According to ML-r2SCAN+U, SrCr3O(PO4)3 (P21/m) has an isochoric specific heat capacity (298 K) of 0.598 J/(g K). At the ML-r2SCAN level, hexagonal Zr₅GaSn₃ (No. 193) shows an isochoric specific heat capacity (298 K) of 0.243 J/(g K). According to ML-r2SCAN, tetragonal Ba₃Sc₂O₅S (No. 123) has an isochoric specific heat capacity (298 K) of 0.380 J/(g K). At the ML-r2SCAN level, orthorhombic KBF₄ (No. 63) shows an isochoric specific heat capacity (298 K) of 0.863 J/(g K). At the ML-r2SCAN level, tetragonal CeY₈Ga₆Co₂Pd₇ (No. 99) shows an isochoric specific heat capacity (298 K) of 0.270 J/(g K). According to ML-r2SCAN, orthorhombic BiO₂ (No. 33) has an isochoric specific heat capacity (298 K) of 0.253 J/(g K). At the ML-r2SCAN+rVV10 level, KBTe2 (I4/mcm) shows an isochoric specific heat capacity (298 K) of 0.290 J/(g K). At the ML-r2SCAN level, orthorhombic Pt₂NiAs (No. 69) shows an isochoric specific heat capacity (298 K) of 0.183 J/(g K). At the ML-r2SCAN+rVV10 level, orthorhombic Rb₂IBr (No. 65) shows an isochoric specific heat capacity (298 K) of 0.259 J/(g K). According to ML-r2SCAN+rVV10, tetragonal BaGaAlTe₄ (No. 125) has an isochoric specific heat capacity (298 K) of 0.224 J/(g K). According to ML-r2SCAN+U, rhombohedral Sr₄CoRe₂O₁₂ (No. 166) has an isochoric specific heat capacity (298 K) of 0.382 J/(g K). According to ML-r2SCAN, cubic Gd₂Ge₂Te₇ (No. 227) has an isochoric specific heat capacity (298 K) of 0.198 J/(g K). According to ML-r2SCAN, tetragonal NiCuBi (No. 129) has an isochoric specific heat capacity (298 K) of 0.221 J/(g K). According to ML-r2SCAN, triclinic KNH₂SO₃ (No. 1) has an isochoric specific heat capacity (298 K) of 0.844 J/(g K). At the ML-r2SCAN level, SrB9N (R-3m) shows an isochoric specific heat capacity (298 K) of 0.678 J/(g K). At the ML-r2SCAN+U level, Dy2CuGe2Te2O12 (P21/m) shows an isochoric specific heat capacity (298 K) of 0.369 J/(g K).